Estimates for ideal, clean interfaces

Q: What does ML-r²SCAN+rVV10 give for B2 SmRh(110)/rhombohedral KErTe<sub>2</sub>(10-14) (remark: this method failed a lab check: work of separation)?
A: The work of separation per unit area is 1.15 J/m².

Task: estimate the ML-r²SCAN+rVV10 result for triclinic CaGe<sub>2</sub>O<sub>5</sub>(100)/hexagonal GaN(11-20).
Answer: work of separation per unit area 1.09 J/m²

Q: What does ML-r²SCAN+rVV10 give for tetragonal NiSi<sub>3</sub>P<sub>4</sub>(102)/polar orthorhombic ZrO<sub>2</sub>(100)?
A: The work of separation per unit area is 1.05 J/m².

Q: What does ML-r²SCAN+rVV10 give for hexagonal Cr<sub>2</sub>AlC(0001)/cubic RuAl(110)?
A: The work of separation per unit area is 5.58 J/m².

Q: What does ML-r²SCAN+rVV10 give for cubic ScPt<sub>3</sub>(110)/tetragonal CuInS<sub>2</sub>(110) (remark: this method failed a lab check: work of separation)?
A: The work of separation per unit area is 2.31 J/m².

Q: What does ML-r²SCAN+rVV10 give for cubic TiN(100)/cubic ErSb(100)?
A: The work of separation per unit area is 1.22 J/m².

Task: estimate the ML-r²SCAN+rVV10 result for Pm-3m CoGa(110) on Fd-3m Si(111) (remark: this method failed a lab check: work of separation).
Answer: work of separation per unit area 2.64 J/m²

Task: estimate the ML-r²SCAN+rVV10 result for tetragonal WSi<sub>2</sub>(001)/cubic MgPd(111).
Answer: work of separation per unit area 3.38 J/m²

Q: What does ML-r²SCAN+rVV10 give for t-HfO<sub>2</sub>(100)/orthorhombic Si<sub>2</sub>N<sub>2</sub>O(110)?
A: The work of separation per unit area is 2.64 J/m².

Q: What does ML-r²SCAN+rVV10 give for Rh(001) on N-ended Ta2N(−12−11) (ε-Fe2N structure) (remark: this method has passed no lab check, and failed one on pairs that react)?
A: The interface separation energy is 4.87 J/m².

Task: estimate the ML-r²SCAN+rVV10 result for tetragonal CuAl<sub>2</sub>(110)/B2 ThTe(111).
Answer: work of separation per unit area 2.31 J/m²

Task: estimate the ML-r²SCAN+rVV10 result for fcc Cu(111)/tetragonal Pr<sub>2</sub>O<sub>2</sub>Te(101) (remark: this method failed a lab check: work of separation).
Answer: work of separation per unit area 0.93 J/m²

Task: estimate the ML-r²SCAN+rVV10 result for Pm-3m CoAl(110) on P63/mmc YSF(10-10) (remark: this method failed a lab check: work of separation).
Answer: work of separation per unit area 1.05 J/m²

Task: estimate the ML-r²SCAN+rVV10 result for cubic ZnSe<sub>2</sub>(100)/tetragonal Sr<sub>2</sub>TiO<sub>4</sub>(001).
Answer: work of separation per unit area 0.39 J/m²

Q: What does ML-r²SCAN+rVV10 give for face-centered cubic Pt(100)/cubic CsH(100) (remark: this method failed a lab check: work of separation)?
A: The work of separation per unit area is 1.96 J/m².

Task: estimate the ML-r²SCAN+rVV10 result for P63/mmc MnAs(10-11) on P63/mmc Pr(0001).
Answer: work of separation per unit area 2.57 J/m²